ML-r²SCAN+rVV10 with HSE06 band edges gives monolayer WS2 on Zr(0001) (remark: this method failed a lab check) an n-type Schottky barrier height of 0.76 eV.
ML-r²SCAN+rVV10 with HSE06 band edges gives the 1L-MoSi2N4/Sn (100) interface (remark: this method failed a lab check) an n-type Schottky barrier height of 0.44 eV.
ML-r²SCAN+rVV10 with HSE06 band edges predicts that monolayer Sb2Te3 on TiTe2 (remark: this method failed a lab check) has an n-type Schottky barrier height of 0.39 eV.
ML-r²SCAN+rVV10 with HSE06 band edges predicts that the 1L-GeSe/Sn (100) interface (remark: this method failed a lab check) has an n-type Schottky barrier height of 0.90 eV.
ML-r²SCAN+rVV10 with HSE06 band edges predicts that the 1L-BiOBr/NiTe2 interface (remark: this method failed a lab check) has an n-type Schottky barrier height of -0.15 eV.
ML-r²SCAN+rVV10 with HSE06 band edges predicts that the 1L-GeS/Cu (100) interface (remark: this method failed a lab check) has an n-type Schottky barrier height of 0.87 eV.
ML-r²SCAN+rVV10 with HSE06 band edges predicts that the 1L-HfSe2/Zn (0001) interface (remark: this method failed a lab check) has an n-type Schottky barrier height of 0.22 eV.
ML-r²SCAN+rVV10 with HSE06 band edges gives the 1L-WSSe (Se side down)/Pd (111) interface (remark: this method failed a lab check) an n-type Schottky barrier height of 1.27 eV.
ML-r²SCAN+rVV10 with HSE06 band edges gives the 1L-MoSi2N4/Ru (10-11) interface (remark: this method failed a lab check) an n-type Schottky barrier height of 0.09 eV.
ML-r²SCAN+rVV10 with HSE06 band edges gives the 1L-GeS/1T-TaSe2 interface (remark: this method failed a lab check) an n-type Schottky barrier height of 1.81 eV.
ML-r²SCAN+rVV10 with HSE06 band edges gives the 1L-MoSSe (Se side down)/Ti (11-20) interface (remark: this method failed a lab check) an n-type Schottky barrier height of 0.99 eV.
ML-r²SCAN+rVV10 with HSE06 band edges gives monolayer ZrSe2 on VTe2 (remark: this method failed a lab check) an n-type Schottky barrier height of 0.24 eV.
ML-r²SCAN+rVV10 with HSE06 band edges gives the 1L-ZrSe3/Ru (11-20) interface (remark: this method failed a lab check) an n-type Schottky barrier height of 0.18 eV.
ML-r²SCAN+rVV10 with HSE06 band edges gives the 1L-PbI2/TaSe2 interface (remark: this method failed a lab check) an n-type Schottky barrier height of 1.36 eV.
ML-r²SCAN+rVV10 with HSE06 band edges gives the 1L-HfSe2/Ta2Se interface (remark: this method failed a lab check) an n-type Schottky barrier height of 0.18 eV.
ML-r²SCAN+rVV10 with HSE06 band edges gives monolayer antimonene on NiSi2(111) (remark: this method failed a lab check) an n-type Schottky barrier height of 0.89 eV.
ML-r²SCAN+rVV10 with HSE06 band edges gives monolayer MoSi2N4 on Cu(110) (remark: this method failed a lab check) an n-type Schottky barrier height of 0.00 eV.
ML-r²SCAN+rVV10 with HSE06 band edges predicts that the 1L-HfSe2/Ti3C2Cl2 interface (remark: this method failed a lab check) has an n-type Schottky barrier height of 0.23 eV.
ML-r²SCAN+rVV10 with HSE06 band edges predicts that the 1L-SnO/AuIn2 (111) interface (remark: this method failed a lab check) has an n-type Schottky barrier height of 1.69 eV.
ML-r²SCAN+rVV10 with HSE06 band edges gives the 1L-h-BN/Mg (0001) interface (remark: this method failed a lab check) an n-type Schottky barrier height of 2.53 eV.
ML-r²SCAN+rVV10 with HSE06 band edges predicts that the 1L-Sb2Te3/PdBi2 interface (remark: this method failed a lab check) has an n-type Schottky barrier height of -0.26 eV.
ML-r²SCAN+rVV10 with HSE06 band edges gives the 1L-GeS/Ag (111) interface (remark: this method failed a lab check) an n-type Schottky barrier height of 0.90 eV.
ML-r²SCAN+rVV10 with HSE06 band edges predicts that the 1L-ZrS2/PdTe2 interface (remark: this method failed a lab check) has an n-type Schottky barrier height of 0.30 eV.
ML-r²SCAN+rVV10 with HSE06 band edges predicts that the 1L-MoSi2N4/Cu (100) interface (remark: this method failed a lab check) has an n-type Schottky barrier height of 0.13 eV.
ML-r²SCAN+rVV10 with HSE06 band edges gives the 1L-ZrS3/NbN (100) interface (remark: this method failed a lab check) an n-type Schottky barrier height of 0.16 eV.
ML-r²SCAN+rVV10 with HSE06 band edges predicts that the 1L-MoSSe (Se side down)/VS2 interface (remark: this method failed a lab check) has an n-type Schottky barrier height of 1.66 eV.
ML-r²SCAN+rVV10 with HSE06 band edges predicts that the 1L-MoSSe (S side down)/ZrSiSe interface (remark: this method failed a lab check) has an n-type Schottky barrier height of 0.64 eV.
ML-r²SCAN+rVV10 with HSE06 band edges gives the 1L-Bi2Te3/CoSi2 (110) interface (remark: this method failed a lab check) an n-type Schottky barrier height of -0.61 eV.
ML-r²SCAN+rVV10 with HSE06 band edges predicts that the 1L-arsenene/Mo (110) interface (remark: this method failed a lab check) has an n-type Schottky barrier height of 0.83 eV.
ML-r²SCAN+rVV10 with HSE06 band edges predicts that the 1L-MoSSe (Se side down)/Cd (0001) interface (remark: this method failed a lab check) has an n-type Schottky barrier height of 0.49 eV.
ML-r²SCAN+rVV10 with HSE06 band edges gives the 1L-MoTe2/TiSe2 interface (remark: this method failed a lab check) an n-type Schottky barrier height of 1.38 eV.
ML-r²SCAN+rVV10 with HSE06 band edges predicts that the 1L-PtTe2/Hf (0001) interface (remark: this method failed a lab check) has an n-type Schottky barrier height of 1.01 eV.